Estimates for ideal, clean interfaces

formula & functional & interfacial work of separation [J/m²] \\
\hline
P21/c MoO2(10-1) on I4/mcm Mo2B(101) & surrogate r²SCAN+rVV10 & 2.93 \\
orthorhombic Cr3C2(001) on a cubic ZrRh3(110) substrate & surrogate r²SCAN+rVV10 & 4.71 \\
hexagonal LaCu2(0001) on a tetragonal NbPd3(112) substrate & surrogate r²SCAN+rVV10 & 3.16 \\
F-43m AlP(111)A on P-3m1 CaMg2Sb2(0001) & surrogate r²SCAN+rVV10 & 1.16 \\
orthorhombic AlO2H(100) on a rock-salt LiI(110) substrate & surrogate r²SCAN+rVV10 & 0.28 \\
hexagonal ZrNi3(10-10) on a cubic TbHg(110) substrate & surrogate r²SCAN+rVV10 & 3.21 \\
Pm-3m FeNi3(111) on P-3m1 Ag2F(10-10) & surrogate r²SCAN+rVV10 & 2.02 \\
orthorhombic HfSi2(021) on a rhombohedral PdCoO2(01-12) substrate & surrogate r²SCAN+rVV10 & 2.42 \\
fluorite-type HgF2(111) on a spinel Mg2GeO4(110) substrate & surrogate r²SCAN+rVV10 & 2.45 \\
hexagonal Re(10-10) on a monoclinic TaSb2(001) substrate & surrogate r²SCAN+rVV10 & 4 \\
orthorhombic ScGe(111) on a fcc Cu(110) substrate & surrogate r²SCAN+rVV10 & 2.35 \\
rhombohedral Al2O3(01-12) on a scheelite-type ZrGeO4(001) substrate & surrogate r²SCAN+rVV10 & 2.9 \\
hexagonal WC(11-20) on a WC-type ZrTe(11-20) substrate & surrogate r²SCAN+rVV10 & 2.6 \\
Cmcm ZrSi2(010) on Fm-3m ThN(100) & surrogate r²SCAN+rVV10 & 3.68 \\
Pbam Ti9Se2(010) on I4/mcm Fe2B(101) & surrogate r²SCAN+rVV10 & 3.24 \\
spinel Co3O4(110) on a cubic BaSe(100) substrate & surrogate r²SCAN+rVV10 & 1.29 \\